Estimated by a model fitted to DFT

With estimated r²SCAN+rVV10, we obtain for orthorhombic SrCaSi(001) with a hexagonal GaS(0001) overlayer a work of separation of 0.79 J m-2.